Learned estimates of DFT results for possibly hypothetical materials (not first-principles results).

When GeS (100) covered by Mg (0001) is calculated with ML-r2SCAN+rVV10 with HSE06 band edges (remark: this method failed a lab check), the electron barrier is 0.7 eV.
When SrEuH2I2 (P4mm, no. 99) is calculated with ML-r2SCAN+rVV10 and HSE06, the electronic permittivity is 4.1.